Predictions of a model fitted to DFT for materials that may not exist (not first-principles results).

Calculations on bilayer Mg3Ge2O5(OH)4 with ML-r2SCAN+rVV10 (remark: this method failed a lab check) yield a work of separation of 0.348 J/m².
With ML-r2SCAN+rVV10, we obtain for bilayer NiISe (remark: this method failed a lab check) a work of separation of 0.334 J/m².
With ML-r2SCAN+rVV10, we obtain for a bilayer of OsNI (remark: this method failed a lab check) a work of separation of 0.320 J/m².
Calculations on bilayer YAgP2Se6 with ML-r2SCAN+rVV10 (remark: this method failed a lab check) yield a work of separation of 0.249 J/m².
Calculations on a bilayer of VF4 with ML-r2SCAN+rVV10 (remark: this method failed a lab check) yield a work of separation of 0.268 J/m².
Calculations on a bilayer of HfTe2 with ML-r2SCAN+rVV10 (remark: this method failed a lab check) yield a work of separation of 0.310 J/m².
Calculations on bilayer NbO2I with ML-r2SCAN+rVV10 (remark: this method failed a lab check) yield a work of separation of 0.267 J/m².
Calculations on a bilayer of TaMnTe3 with ML-r2SCAN+rVV10 (remark: this method failed a lab check) yield a work of separation of 0.327 J/m².
With ML-r2SCAN+rVV10, we obtain for a bilayer of AgC2As2O6F6 (remark: this method failed a lab check) a work of separation of 0.194 J/m².
Calculations on a bilayer of Sb2Te2S with ML-r2SCAN+rVV10 (remark: this method failed a lab check) yield a work of separation of 0.309 J/m².
With ML-r2SCAN+rVV10, we obtain for a bilayer of MgAl2Se4 (remark: this method failed a lab check) a work of separation of 0.234 J/m².
With ML-r2SCAN+rVV10, we obtain for a bilayer of NbIrTe4 (remark: this method failed a lab check) a work of separation of 0.364 J/m².
Calculations on a bilayer of Ta2GeTe4 with ML-r2SCAN+rVV10 (remark: this method failed a lab check) yield a work of separation of 0.338 J/m².
With ML-r2SCAN+rVV10, we obtain for a bilayer of CrPS3 (remark: this method failed a lab check) a work of separation of 0.270 J/m².
Calculations on a bilayer of GeOBr with ML-r2SCAN+rVV10 (remark: this method failed a lab check) yield a work of separation of 0.210 J/m².
Calculations on a bilayer of As2O5 with ML-r2SCAN+rVV10 (remark: this method failed a lab check) yield a work of separation of 0.433 J/m².
Calculations on a bilayer of YTe3 with ML-r2SCAN+rVV10 (remark: this method failed a lab check) yield a work of separation of 0.380 J/m².
Calculations on bilayer GeBr3 (space group 151) with ML-r2SCAN+rVV10 (remark: this method failed a lab check) yield a work of separation of 0.167 J/m².
Calculations on a bilayer of AcSe3 with ML-r2SCAN+rVV10 (remark: this method failed a lab check) yield a work of separation of 0.324 J/m².
With ML-r2SCAN+rVV10, we obtain for bilayer InSiTe3 (remark: this method failed a lab check) a work of separation of 0.260 J/m².
With ML-r2SCAN+rVV10, we obtain for a bilayer of POCl (remark: this method failed a lab check) a work of separation of 0.158 J/m².
Calculations on bilayer CGeTe with ML-r2SCAN+rVV10 (remark: this method failed a lab check) yield a work of separation of 0.333 J/m².
With ML-r2SCAN+rVV10, we obtain for a bilayer of BaSeO3 (remark: this method failed a lab check) a work of separation of 0.323 J/m².
Calculations on a bilayer of CdOCl with ML-r2SCAN+rVV10 (remark: this method failed a lab check) yield a work of separation of 0.232 J/m².
Calculations on a bilayer of GaOI with ML-r2SCAN+rVV10 (remark: this method failed a lab check) yield a work of separation of 0.232 J/m².
With ML-r2SCAN+rVV10, we obtain for a bilayer of Ni2SbTe2 (remark: this method failed a lab check) a work of separation of 0.423 J/m².
With ML-r2SCAN+rVV10, we obtain for a bilayer of PdS (remark: this method failed a lab check) a work of separation of 0.496 J/m².
Calculations on bilayer YAgTa2Se6 with ML-r2SCAN+rVV10 (remark: this method failed a lab check) yield a work of separation of 0.336 J/m².
With ML-r2SCAN+rVV10, we obtain for a bilayer of ThTe2 (remark: this method failed a lab check) a work of separation of 0.255 J/m².
Calculations on a bilayer of SrHCl with ML-r2SCAN+rVV10 (remark: this method failed a lab check) yield a work of separation of 0.374 J/m².
Calculations on a bilayer of CrAsS4 with ML-r2SCAN+rVV10 (remark: this method failed a lab check) yield a work of separation of 0.263 J/m².
With ML-r2SCAN+rVV10, we obtain for bilayer Ni2AsTe2 (remark: this method failed a lab check) a work of separation of 0.379 J/m².